Machine-learning estimates, not calculations

We ran surrogate r2SCAN+rVV10 on Pm3̄m LaPd₃(100) on Pm3̄m MgAu(100) and found that its work of separation is 3.1 J/m².

We ran surrogate r2SCAN+rVV10 on C2/m Nb2Se(001) on Im-3m Fe(111) and found that its work of separation is 2.1 J/m².

When P3̄m1 ZrTe₂(0001) on Pm3̄m MgAg(110) is calculated with surrogate r2SCAN+rVV10, the work of separation is 0.9 J/m².

We ran surrogate r2SCAN+rVV10 on R3̄m Pt₃Te₄(0001) on Im3̄m W(110) and found that its work of separation is 2.1 J/m².

We ran surrogate r2SCAN+rVV10 on P6/mmm YGa₂(101̄1) on Cmcm VB(010) and found that its work of separation is 3.2 J/m².

We ran surrogate r2SCAN+rVV10 on Pm-3m Ni3Si(111) on Pm-3m MgAg(111) and found that its work of separation is 2.6 J/m².

We ran surrogate r2SCAN+rVV10 on P6̄2m TaN(112̄0) on Im3̄m Nb(110) and found that its work of separation is 4.6 J/m².

We ran surrogate r2SCAN+rVV10 on Pm3̄m Cu₃Au(111) on P2₁/m ZrSe₃(001) (remark: this method failed a lab check: work of separation) and found that its work of separation is 1.1 J/m².

When Fm-3m CeO2(111) on Immm RbO(011) is calculated with surrogate r2SCAN+rVV10, the work of separation is 0.4 J/m².

When Im3̄m Mo(100) on P6₃/mcm Ta₅N₆(0001) is calculated with surrogate r2SCAN+rVV10, the work of separation is 2.8 J/m².

We ran surrogate r2SCAN+rVV10 on P1̄ Mg₂V₂O₇(001) on C2/c PrNbO₄(221̄) and found that its work of separation is 1.4 J/m².

We ran surrogate r2SCAN+rVV10 on Fm3̄m NiSi₂(111) on I4/mmm MoSi₂(001) and found that its work of separation is 2.5 J/m².

When Al₂O₃(0001) (corundum structure) covered by Ir(111) is calculated with surrogate r2SCAN+rVV10 (remark: this method failed a lab check: a work of adhesion's change between two substrates), the work of separation is 1 J/m².

When Im3̄m Na(100) on I4/mmm Ba₂SnO₄(001) is calculated with surrogate r2SCAN+rVV10 (remark: this method failed a lab check: work of separation), the work of separation is 0.6 J/m².

We ran surrogate r2SCAN+rVV10 on P6/mmm TaB₂(101̄1) on Fm3̄m HoS(100) and found that its work of separation is 1.7 J/m².

When ScN(001) (rock salt structure) covered by In(101) is calculated with surrogate r2SCAN+rVV10 (remark: this method failed its lab check), the work of separation is 0.9 J/m².

When P4/mmm CoPt(101) on Pm3̄m Sc₃InN(100) is calculated with surrogate r2SCAN+rVV10, the work of separation is 3.6 J/m².

When P6₃/mmc Hf(101̄1) on Pm3̄m LuPd(111) is calculated with surrogate r2SCAN+rVV10, the work of separation is 3.1 J/m².

We ran surrogate r2SCAN+rVV10 on Fm3̄m NbC(100) on P6₃/mmc Cd(101̄1) and found that its work of separation is 1.3 J/m².

When Pnnm RuP₂(010) on R3̄m B₆P(011̄2) is calculated with surrogate r2SCAN+rVV10, the work of separation is 4.1 J/m².

We ran surrogate r2SCAN+rVV10 on R3̄m PdCoO₂(011̄2) on R3̄m RbLaO₂(0001) (remark: this method failed a lab check: work of separation) and found that its work of separation is 0.6 J/m².

When Ti-terminated Ti₂SC(0001) (211 MAX structure) covered by Na(110) is calculated with surrogate r2SCAN+rVV10 (remark: this method has passed no lab check, and failed one on pairs that react), the work of separation is 1.2 J/m².

We ran surrogate r2SCAN+rVV10 on Pm3̄m TbZn(100) on Pnma ScAlO₃(001) (remark: this method failed a lab check: work of separation) and found that its work of separation is 2 J/m².

When I4/mcm RbN3(001) on P-4m2 CdZnTe2(112) [zincblende (110)] is calculated with surrogate r2SCAN+rVV10, the work of separation is 0.5 J/m².